{"formula": "Hf7Mg2Cu2B2N10", "sg": "P4/mmm", "xc": "ML-GGA-PBEsol", "formation energy [eV/atom]": -1.4}